Estimated by a model fitted to DFT

{"formula": "monoclinic HfO2", "sg": "P21/c", "case": "nearest-neighbour pair of I at a site normally held by O and the Be-on-Hf substitution", "xc": "ML-HSE06", "neutral complex dissociation energy [eV]": 6.82}
{"formula": "4H-SiC", "case": "nearest-neighbor pair of interstitial Mn and B at a Si site", "xc": "surrogate HSE06", "binding energy (positive if they attract) (Fermi level at the conduction band's bottom) [eV]": 0.95}